Estimates for ideal, clean interfaces

ML-predicted r2SCAN+rVV10 gives Nb(110) [Im-3m] grown on BaPdS2(010) [Cmcm] (remark: this method failed a lab check: work of separation) a work of separation of 2.3 J/m². ML-predicted r2SCAN+rVV10 gives Pm-3m CuAu3(100) on Pm-3m TbMg(100) a work of separation of 3.4 J/m². ML-predicted r2SCAN+rVV10 predicts that I-42m Cu2ZnGeS4(110) on Pnma CaSnO3(010) has a work of separation of 0.7 J/m². ML-predicted r2SCAN+rVV10 gives TiAl(110) [P4/mmm] grown on Ti2O(01-11) [P-3m1] a work of separation of 3.2 J/m². ML-predicted r2SCAN+rVV10 predicts that Fm-3m ThN(111) on P-62m Pd2Si(0001) has a work of separation of 4.2 J/m². ML-predicted r2SCAN+rVV10 predicts that P42/mnm RuIn3(101) on Cmc21 BaZnF4(010) has a work of separation of 0.5 J/m². ML-predicted r2SCAN+rVV10 predicts that KNbO3(100) [Amm2] grown on ZnSe(100) [F-43m] has a work of separation of 0.7 J/m². ML-predicted r2SCAN+rVV10 predicts that Fd-3m La2Hf2O7(110) on P-31m BaSb2O6(10-11) has a work of separation of 0.8 J/m².